Note: every value here is a machine-learned estimate of the named method's result; none was calculated or measured. Some random noise has been added.

The segregation energy (energy change on moving the dopant from inside the semiconductor to its most stable interface site) that ML-estimated r2SCAN assigns to an interstitial Mn atom at the SiGe (110) face beneath a layer of PtSi (remark: an idealized interface) is -2.0 eV.
The short answer is that the ML-estimated HSE06 binding energy E_b for neutral defects (energy released on pairing) for a complex of In-site Mg and In-site Cr in bixbyite In₂O₃ is 1.67 eV.
Note that the ML-estimated HSE06 Eb (isolated defects minus complex) for neutral pair from neutral constituents for a tungsten–boron defect pair (Wᵢ–Bᵢ) in zinc-blende SiGe (alloy in an ordered configuration) is 1.3 eV.
At the ML-estimated r2SCAN level, the segregation energy (negative when the best interface site is more stable than a site inside the semiconductor) for one Ge atom in place of a host Si atom at the interface between ScGa$_{3}$ and Si (110) (remark: an idealized interface) is about -0.2 eV.
The interstitial detachment energy (cost of moving the added interstitial far from the cluster, all species neutral) that ML-estimated HSE06 assigns to the complex formed when interstitial Zr joins a dopant-vacancy complex of composition Bi3V in silicon is 1.10 eV.
The ML-estimated r2SCAN value of the interface segregation energy for substitutional P on the Ge site at the interface of a-TiO$_{2}$ on Ge (001) (remark: an idealized interface; a learned potential made the glass) is -1.2 eV.
Our ML-estimated HSE06 estimate of the association energy for neutral pair from neutral constituents (energy released on pairing) for the Ru–Li complex (Ru$_{i}$–Li$_{i}$) in 2H-tungsten(IV) sulfide (P6$_3$/mmc) is 0.5 eV.
